Output of a DFT surrogate for materials that may not exist (not calculations).

According to ML-hybrid DFT (HSE06), BiCr3(VO4)4 [Pm, no. 6] has an estimated bandgap energy of 3.0 eV.
According to ML-r2SCAN+rVV10, amorphous Sb60Ga11Te20S9 (remark: a learned potential made the glass) has a density (d) of 5.7 g/cm^3.